Q: What does ML-HSE06 + spin-orbit coupling give for Al0.125Ga0.875As/In0.3125Ga0.6875P on In0.25Al0.75Sb(001) (remark: this method failed a lab check)?
A: The VBO (first layer − the second layer) is 0.21 eV.

Q: What does ML-HSE give for Cs3S3ScSe3Y2 [Cm]?
A: The predicted energy gap is 2.64 eV.

Q: What does an ML model of a dielectric-dependent hybrid + spin-orbit coupling give for the β-(AlxGa1−x)2O3 (x = 0.25)–β-Al1.25In0.5Ga0.25O3 heterointerface (substrate: β-Al1.5In0.5O3(010)) (remark: this method failed a lab check)?
A: The VBO (first layer − the second layer) is 0.23 eV.

Q: What does ML-r²SCAN give for BiNa2PSe4 [P21/m]?
A: The ion-clamped dielectric constant is 7.78.

Q: What does ML-r2SCAN with hybrid band edges give for amorphous BYO3 on 4H-SiC (remark: a learned potential made the glass; this method failed a lab check)?
A: The conduction band offset (insulator minus the semiconductor) is 1.36 eV.

Task: estimate the ML-r2SCAN+rVV10 result for Ag(001) on BeO(10−10) (wurtzite structure) (remark: this method failed a lab check).
Answer: work of separation (WoS) 0.56 J m⁻²

Q: What does ML-r2SCAN+rVV10 give for P21/c Co2Al9(101) on P21/c Ba2Bi2O5(10-1) (remark: this method failed a lab check)?
A: The work of interfacial separation is 1.88 J m⁻².

Task: estimate the ML-r2SCAN+rVV10 result for a bilayer of Pt2SbTe2 (remark: this method failed a lab check).
Answer: interlayer separation energy 0.559 J m⁻²

Q: What does ML-r2SCAN+rVV10 give for a-(Ga2O3)0.339(In2O3)0.314(GeO2)0.347 (remark: a learned potential made the glass)?
A: The Young modulus is 102 GPa.

Task: estimate the ML-r2SCAN+rVV10 result for 1L SnSe on a ZrSiS electrode.
Answer: energy per unit area to separate the interface into unrelaxed slabs 0.39 J m⁻²

Q: What does ML-r²SCAN give for the interface between crystalline Zr3TaN4 and a-Al2O3 (remark: a learned potential made the glass)?
A: The work per unit area to separate the interface without relaxation is 0.90 J m⁻².

Q: What does ML-HSE give for AsO2Rb [R3]?
A: The predicted energy gap is 4.67 eV.

Q: What does ML-r²SCAN give for amorphous Fe69Ti25B6 (remark: a learned potential made the glass)?
A: The dens. is 6.70 g/cm³.

Q: What does ML-r2SCAN+U give for FeTiSnO6 [P-421m]?
A: The electron band mass is 2.52 m_e.

Task: estimate the ML-r²SCAN result for Ir3Mg [Imm2].
Answer: formation energy from the elements -0.24 eV/atom

Task: estimate the ML-r²SCAN result for K5Mo4Nb4O24Sr3 [C2].
Answer: modulus of elasticity in shear 114 GPa